a-HfSiO4/Bi3Tl interface by ML-DFT-r2SCAN (remark: a learned potential made the glass; this method failed a lab check) → Φm,eff 4.24 eV
Li3La2Cu7Te8 [R-3] by ML-r2SCAN+rVV10 → ΔHf -0.74 eV atom⁻¹
Cs15Sb2Mo12AsO48 [P-1] by ML-r2SCAN, quasi-harmonic to first order → αV/3 at room temperature (r2SCAN) 19.6 ppm/°C
monolayer MoSe2/a-Ti0.9Si0.1O2 interface by ML-r2SCAN with hybrid band edges (remark: a learned potential made the glass; this method failed a lab check) → CBO (barrier for electrons) 0.09 eV
BiCu2O2(TaO4) [Cmcm], T = 300 K by ML-DFT-r2SCAN → isotopically pure lattice thermal conductivity 3.24 W/mK
amorphous SiO2/HfO2 with an oxide layer of 75% La and 25% Al by ML-DFT-r2SCAN (remark: a learned potential made the glass; this method failed a lab check; the HfO2 is largely crystalline) → gate threshold voltage shift -0.507 V
NaSrAsO4 [Cmcm] by ML-r2SCAN+rVV10 → conduction-band effective mass 0.45 m_0
SrZrSi3O9 [P-6c2], (11-22) surface, from the bulk band edges by ML-DFT-HSE06 → ionisation energy 8.48 eV
Ta3Ag4AuF25 [Pnma], S(F) center, in the growth regime where the defect forms most readily by ML-r2SCAN with HSE06 band edges (remark: further charges may be stable) → formation energy with the Fermi level at midgap 4.12 eV
F-43m InSb(110) on P6/mmm YCo5(0001) by ML-r2SCAN+rVV10 (remark: this method failed a lab check) → work of separation W_sep 2.35 J/m²
Sr6In2Co4O15 [P2/c] by ML-r2SCAN+U and PBEsol+U → low-frequency dielectric constant 20.5
BiAsO3 [Pm], Cl(O) center by ML-r2SCAN with HSE06 band edges (remark: further charges may be stable) → transition level ε(-/0) measured from the VBM 2.76 eV